C6H8MnN8O4 (#58) by ML-r2SCAN+rVV10 → hole effective mass m_p* 13.9 m₀
Ba1 Ca3 O8 (#13) by ML-r²SCAN → hole effective mass m_p* 2.88 m₀
Cu1 La2 Mg1 O8 Yb2 (#10) by ML-r²SCAN → hole effective mass m_p* 2.92 m₀
F12 Li2 Mn2 V1 Zn1 (#2) by ML-r2SCAN+U → hole effective mass m_p* 12.1 m₀